Neural-network predictions for materials that may not exist

Compound, Space group, Case, Method, r2SCAN-BTE orientationally averaged lattice thermal conductivity at 300 K in the isotopically pure limit [W/(m K)]
Hf₃Zr₂Te₄Se₆, #1, temperature: 300, ML-r2SCAN+rVV10, 5